## trigonal Bi2CrSe4 (space group P3)
ML-r2SCAN+rVV10 results
estimated energy band gap: 0.00 eV

## tetragonal Yb3Zr4TaNb6Fe3Rh3 (space group P4mm)
ML-r²SCAN results
estimated energy band gap: 0.00 eV

## FeSiP6 (space group C2/m)
ML-r²SCAN results
estimated energy band gap: 0.00 eV

## monoclinic Ti2Pd4ZnAl (space group P2/m)
ML-r²SCAN results
estimated energy band gap: 0.00 eV

## rhombohedral LaCo2Ni (space group R3m)
ML-r²SCAN results
estimated energy band gap: 0.00 eV

## triclinic Y2AlRuW2O12 (space group P1)
ML-r²SCAN results
estimated energy band gap: 0.67 eV

## rhombohedral NaMg4SbTe3 (space group R3)
ML-r2SCAN+rVV10 results
estimated energy band gap: 2.29 eV

## trigonal Li3ZrMnO8 (space group P3_221)
ML-r2SCAN+U results
estimated energy band gap: 1.07 eV

## Pu3Br2Cl4 (space group Pmmn)
ML-r2SCAN+rVV10 results
estimated energy band gap: 0.00 eV

## monoclinic Sn6Se5 (space group C2/m)
ML-r2SCAN+rVV10 results
estimated energy band gap: 0.00 eV

## tetragonal BaAu4Ga3 (space group P4/mmm)
ML-r²SCAN results
estimated energy band gap: 0.00 eV

## trigonal Ag2NpBr6 (space group P-31m)
ML-r2SCAN+rVV10 results
estimated energy band gap: 0.95 eV